Learned estimates of DFT results for real and hypothetical materials (not simulated directly)

Compound  Space group  System  Functional  Result
intermetallic NiAuBi<sub>2</sub>(0001)  P-3m1  -  an ML model of the study of adsorption in HSE06 (starting from r2SCAN's structures)  adsorption energy of H by HSE06 0.2 eV
Sr2NiRh4Sb3  P-4m2  (100) surface  ML-RPBE  adsorption energy of OH by RPBE -0.7 eV
intermetallic Y<sub>2</sub>Pt<sub>7</sub>Ga<sub>12</sub>(21-31)  P-6  -  ML-RPBE  adsorption energy of C by RPBE 3.0 eV
V<sub>6</sub>CrCoBi<sub>2</sub>O<sub>16</sub>(111)  P2<sub>1</sub>/c  -  an ML model of the study of adsorption in HSE06+D4 (starting from r2SCAN's structures)  adsorption energy of CO by HSE06+D4 -0.9 eV
IrNi12Pt12Cu7  Pm-3m  (111) surface  ML-r2SCAN  adsorption energy of H by r2SCAN -0.7 eV
Zr4NiN2  Cmcm  (010) surface  an ML model of the study of adsorption in HSE06 (starting from r2SCAN's structures)  adsorption energy of S by HSE06 -3.6 eV
intermetallic TaRh<sub>5</sub>Be<sub>2</sub>(210)  Cmmm  -  an ML model of the study of adsorption in HSE06+D4 (starting from r2SCAN+rVV10's structures)  adsorption energy of HCOO by HSE06+D4 -2.7 eV
Y<sub>5</sub>Ir<sub>2</sub>Sb<sub>4</sub> (yttrium iridium antimonide)  Pbam  (010) facet  ML-RPBE  adsorption energy of C by RPBE 2.6 eV
Cr2BeSi3  P3112  (11-20) surface  ML-RPBE  adsorption energy of OH by RPBE -1.0 eV
InMo6Se8  R-3  (10-11) surface  ML-RPBE  adsorption energy of S by RPBE 0.0 eV
GeC  F-43m  (100) surface  an ML model of the study of adsorption in HSE06 (starting from r2SCAN's structures)  adsorption energy of S by HSE06 -1.8 eV
Li<sub>3</sub>Cr<sub>5</sub>Se<sub>8</sub> (lithium chromium selenide)  R-3m  (10-11) facet  ML-r2SCAN  adsorption energy of O by r2SCAN 0.4 eV